# ML estimates for real and hypothetical materials (not calculations)

Q: What does ML-hybrid DFT (HSE06) give for CaYGa3S7 (P21)?
A: The ε∞ is 5.16.

Task: estimate the ML-r2SCAN with HSE06 band edges result for an aluminum-for-hafnium substitution in ordered Hf0.875Ti0.125O2 (P1, no. 1) (remark: further charges may be stable).
Answer: charge-state transition level (0/−1) referenced to the VBM 1.08 eV

Q: What does ML-DFT (r2SCAN) give for Bi6ZrO8(PO4)2 (C2, no. 5)?
A: The conduction-band effective mass is 0.67 m₀.

Q: What does ML-r2SCAN+rVV10 give for P213 ZrOS(110) on Pnma Sb2S3(100) (remark: this method failed a lab check)?
A: The work per unit area to separate the interface into two free surfaces is 0.47 J m⁻².